Na$_{2}$Cu$_{2}$GeS$_{4}$ (space group P2/c, #13)
functional: ML-r2SCAN
bandgap (r2SCAN, SOC not included): 1.5 eV

C$_{4}$H$_{8}$N$_{2}$O$_{4}$ (space group Pbca, #61)
functional: ML-r2SCAN
bandgap (r2SCAN, SOC not included): 4.9 eV

C$_{7}$H$_{13}$BBr$_{3}$NTi (space group P2$_{1}$, #4)
functional: ML-r2SCAN
bandgap (r2SCAN, SOC not included): 1.9 eV

PbC$_{10}$P$_{2}$H$_{8}$Br$_{2}$ (space group C2/m, #12)
functional: ML-r2SCAN
bandgap (r2SCAN, SOC not included): 2.6 eV

Ca$_{2}$CeHfO$_{6}$ (space group P2$_{1}$/c, #14)
functional: ML-r2SCAN
bandgap (r2SCAN, SOC not included): 2.6 eV

La$_{2}$HfN$_{2}$O$_{2}$ (space group I4/mmm, #139)
functional: ML-r2SCAN
bandgap (r2SCAN, SOC not included): 1.2 eV

C$_{8}$H$_{16}$MgO$_{9}$P$_{2}$ (space group P1, #1)
functional: ML-r2SCAN
bandgap (r2SCAN, SOC not included): 4.8 eV

ordered Cs$_{0.5}$K$_{1.5}$AgAs (space group Pm, #6)
functional: ML-r2SCAN
bandgap (r2SCAN, SOC not included): 1.4 eV